Learned estimates of DFT results for known or invented materials (not first-principles results)

The (110) face of Mn2KS2 (space group I4/mmm) was studied in ML-r²SCAN+rVV10, where its ionization potential equals 3.5 eV.